* monoclinic SrZrCl6 (C2/c): ML-HSE06 predicted energy gap 4.77 eV
* BaPtBr6 (R-3m): ML-HSE06 predicted energy gap 1.81 eV
* orthorhombic B2W2O9 (Pnnn): ML-HSE06 predicted energy gap 3.43 eV
* triclinic Mo26Li16F4O4 (P-1): ML-HSE06 predicted energy gap 0.00 eV
* cubic Fr2KMoCl6 (Fm-3m): ML-HSE06 predicted energy gap 3.78 eV
* rhombohedral Mg2Cd7Te17 (R-3m): ML-HSE06 predicted energy gap 0.75 eV
* monoclinic ZnGaSnSb3 (Cc): ML-HSE06 predicted energy gap 0.54 eV
* CdSnBi2 (I-42d): ML-HSE06 predicted energy gap 0.00 eV
* trigonal RbLa3Hf4As2Te2O24 (P-3): ML-HSE06 predicted energy gap 4.92 eV
* Li2NiOF2 (P4/nmm): ML-HSE06 predicted energy gap 4.61 eV
* monoclinic HfSn2O6 (C2): ML-HSE06 predicted energy gap 3.97 eV
* monoclinic Tl5NdSe4 (C2/m): ML-HSEsol (remark: 4f levels left out) predicted energy gap 0.67 eV
* triclinic Cs2Te2O7 (P-1): ML-HSE06 predicted energy gap 3.80 eV
* CoTlF5 (C2): ML-HSE06 predicted energy gap 1.90 eV
* rhombohedral Rb6Se2S (R-3): ML-HSE06+D3 predicted energy gap 2.56 eV
* AuInI4 (C2/c): ML-HSE06 predicted energy gap 2.64 eV